# Neural-network predictions for materials that may not exist (not calculations)

According to ML-r²SCAN+rVV10, potassium bromide (Fm-3m) has a Poisson ratio of 0.272.
At the ML-r²SCAN level, Ir4AuCu3Mg2 (P-4m2) shows a Poisson ratio of 0.345.
According to ML-r²SCAN, NbSbO4 (Cm) has a Poisson ratio of 0.269.
At the ML-r²SCAN level, Zr3SiO (Cmcm) shows a Poisson ratio of 0.265.
At the ML-r²SCAN level, In2NiY (Cmcm) shows a Poisson ratio of 0.284.
According to ML-r²SCAN+U, Hf2CrO6 (P-1) has a Poisson ratio of 0.291.
According to ML-r²SCAN+U, CoPrSeO6 (C2/c) has a Poisson ratio of 0.315.
According to ML-r²SCAN, SnGa2BaO6 (R-3) has a Poisson ratio of 0.301.